ML estimates (not calculations)

## KNdTe2 (R-3m), interstitial K
ML-HSE06 hybrid DFT results
remark: further charges may be stable; 4f levels left out
(-1/0) acceptor level above the valence band: 2.12 eV

## glassy Ge40Te51S9
ML-r2SCAN with HSE06's shift results
remark: a learned potential made the glass; this method failed a lab check
predicted Tauc-plot optical bandgap: 0.47 eV